Output of a DFT surrogate

We ran ML-DFT-r2SCAN on Ba3Zr6Ni3P14Ru11 (I-4m2) and found that its plasma energy is 2.34 eV.
When AuBaSb (P-6m2) is calculated with ML-r²SCAN+rVV10, the plasma energy is 1.38 eV.
When Zn5NiHf (P4/mmm) is calculated with ML-DFT-r2SCAN, the plasma energy is 5.03 eV.
We ran ML-DFT-r2SCAN on SrCuAuSn2 (P63/mmc) and found that its plasma energy is 5.34 eV.
When Zn2Sn3Zr3 (P63/mcm) is calculated with ML-DFT-r2SCAN, the plasma energy is 2.50 eV.
When SrRh (Pnma) is calculated with ML-DFT-r2SCAN, the plasma energy ħω_p (r2SCAN) is 2.55 eV.
We ran ML-DFT-r2SCAN on Y3Zr3IrTe2 (P-62m) and found that its plasma energy is 2.76 eV.
When Ta2MnTe6 (C2/m) is calculated with ML-r²SCAN+rVV10, the plasma energy is 2.02 eV.
We ran ML-DFT-r2SCAN on W3AgTi2ScN6 (P-6m2) and found that its plasma energy is 2.37 eV.
When TiNb2SiIrS7 (P4/nmm) is calculated with ML-r²SCAN+rVV10, the plasma energy is 2.04 eV.
When Pt13IrZn21Al2Sr9 (P4/mmm) is calculated with ML-DFT-r2SCAN, the plasma energy is 3.59 eV.
We ran ML-r²SCAN+rVV10 on Au2Cu3ScCa16 (C2/m) and found that its plasma energy is 2.16 eV.
When Cu2HfSc (Fm-3m) is calculated with ML-DFT-r2SCAN, the plasma energy is 4.80 eV.
When ZnZr2Y (P4mm) is calculated with ML-DFT-r2SCAN, the plasma energy is 3.06 eV.
We ran ML-r²SCAN+rVV10 on TaFe3S8 (R-3m) and found that its plasma energy is 1.85 eV.
We ran ML-DFT-r2SCAN on V2Tc2CoSi (P-3m1) and found that its plasma energy is 3.29 eV.